Machine-learning estimates, not calculations

[ML-predicted r2SCAN+rVV10] Al (111) covered by ThP (100): interface separation energy = 1.3 J m⁻²
[ML-predicted r2SCAN+rVV10] InAs (100) covered by TiGe2 (010) (remark: this method failed a lab check: work of separation): interface separation energy = 1.6 J m⁻²
[ML-predicted r2SCAN+rVV10] SrPd5 (10-10) covered by RuO2 (100): interface separation energy = 2.4 J m⁻²
[ML-predicted r2SCAN+rVV10] AlN (0001)B covered by hexagonal La (0001) (remark: this method failed a lab check: work of separation): interface separation energy = 2.5 J m⁻²
[ML-predicted r2SCAN+rVV10] Pnma GaO2H(100) on R3c BiAlO3(11-20): interface separation energy = 1.9 J m⁻²
[ML-predicted r2SCAN+rVV10] Pd7Se2 (001) covered by CoGe (110): interface separation energy = 2.9 J m⁻²
[ML-predicted r2SCAN+rVV10] Li2Te (110) covered by Cu (100) (remark: this method failed a lab check: work of separation): interface separation energy = 1.1 J m⁻²
[ML-predicted r2SCAN+rVV10] cubic ZrO2 (111) covered by NbBO4 (100): interface separation energy = 1.2 J m⁻²
[ML-predicted r2SCAN+rVV10] Pd (100) covered by Mo2N (100): interface separation energy = 3.8 J m⁻²
[ML-predicted r2SCAN+rVV10] TbN (100) covered by NbIr (101) (remark: this method failed a lab check: work of separation): interface separation energy = 2.7 J m⁻²
[ML-predicted r2SCAN+rVV10] RbH (100) covered by Cu15Si4 (100) (remark: this method failed a lab check: work of separation): interface separation energy = 0.9 J m⁻²
[ML-predicted r2SCAN+rVV10] CaMg2As2 (0001) covered by BaPd (111) (remark: this method failed a lab check: work of separation): interface separation energy = 1 J m⁻²